Machine-learning estimates, not calculations

1. TiSi$_{2}$ (Fddd), V$_\text{Ti}$-mediated Ca$_\text{Ti}$ diffusion, C54: ML-predicted r²SCAN migration barrier 3.68 eV
2. SiC (P6$_{3}$mc), arsenic hopping between interstitial positions, 4H, neutral charge state: ML-r²SCAN migration barrier 1.82 eV
3. SrTiO$_{3}$ (I4/mcm), nickel hopping between interstitial positions, tetragonal, 3+ charge state: ML-estimated r²SCAN migration barrier 1.59 eV
4. Ag (Fm-3m), V$_\text{Ag}$-mediated Mo$_\text{Ag}$ diffusion, fcc: ML-estimated r²SCAN migration barrier 0.71 eV
5. InP (F-43m), titanium hopping between interstitial positions, zinc-blende, 1+ charge state: ML-estimated r²SCAN migration barrier 1.34 eV
6. Y$_{2}$O$_{3}$ (Ia-3), V$_\text{Y}$-mediated Nb$_\text{Y}$ diffusion, bixbyite, 1- charge state: ML-HSE migration barrier 3.37 eV
7. BAs (F-43m), titanium hopping between interstitial positions, zinc-blende, 2+ charge state: ML-r²SCAN migration barrier 2.54 eV
8. La$_{2}$O$_{3}$ (P-3m1), bromine hopping between interstitial positions, hexagonal, 3+ charge state: ML-predicted r²SCAN migration barrier 1.77 eV